Estimated by a model fitted to DFT

[ML-predicted r²SCAN+rVV10] Ama2 Sr₂SnS₄ (100) deposited on Fm-3m HfO₂ (110): work per unit area to separate the interface into two free surfaces = 0.86 J/m^2
[ML-predicted r²SCAN+rVV10] I4/mmm VNi3(112) on P63/mmc MnTe(10-12) (remark: this method failed a lab check: work of separation): work per unit area to separate the interface into two free surfaces = 2.22 J/m^2